Properties predicted by machine learning for materials that may not exist.

compound, theory, remark, result
"InxGa1−xP (x = 0.3125)–Zn0.6875Cd0.3125S0.625Se0.375 heterointerface, coherently strained to (001)-oriented GaAs", ML-HSE06+SOC, this method failed a lab check, Ec(second layer) - Ec(first layer) -0.35 eV
amorphous Ti59Sn32Nb9 oxide, ML-r2SCAN+rVV10, a learned potential made the glass, E-modulus 119 GPa